ML-r²SCAN+rVV10 predicts that BiOCl monolayer/NiAl(110) has a unrelaxed work of separation of 0.3 J/m².

ML-r²SCAN+rVV10 gives PdS2 monolayer/Ni(100) a unrelaxed work of separation of 2.7 J/m².

ML-r²SCAN+rVV10 predicts that monolayer PbI2 on Mo(110) has a unrelaxed work of separation of 2.1 J/m².

ML-r²SCAN+rVV10 predicts that WSSe monolayer (S side down)/Ti3C2Cl2 has a unrelaxed work of separation of 0.3 J/m².

ML-r²SCAN+rVV10 predicts that ZrS3 monolayer/HfN(100) has a unrelaxed work of separation of 3.6 J/m².

ML-r²SCAN+rVV10 gives GaTe monolayer/Ir(100) a unrelaxed work of separation of 1.6 J/m².

ML-r²SCAN+rVV10 predicts that MoSi2N4 monolayer/Td-WTe2 has a unrelaxed work of separation of 0.3 J/m².

ML-r²SCAN+rVV10 gives PtS2 monolayer/WSi2(110) a unrelaxed work of separation of 1.4 J/m².

ML-r²SCAN+rVV10 predicts that monolayer HfSe2 on Ru(10-10) has a unrelaxed work of separation of 1.5 J/m².

ML-r²SCAN+rVV10 gives GeS monolayer/Pt(100) a unrelaxed work of separation of 3.1 J/m².

ML-r²SCAN+rVV10 predicts that GaSe monolayer/HfSiS has a unrelaxed work of separation of 0.3 J/m².

ML-r²SCAN+rVV10 predicts that Bi2Te3 monolayer/Mo(111) has a unrelaxed work of separation of 2.9 J/m².

ML-r²SCAN+rVV10 gives ZrSe2 monolayer/Tl(0001) a unrelaxed work of separation of 0.6 J/m².

ML-r²SCAN+rVV10 predicts that GaTe monolayer/Sn(100) has a unrelaxed work of separation of 0.3 J/m².

ML-r²SCAN+rVV10 predicts that PbI2 monolayer/Au(100) has a unrelaxed work of separation of 0.4 J/m².

ML-r²SCAN+rVV10 predicts that phosphorene monolayer/Fe(110) has a unrelaxed work of separation of 3.9 J/m².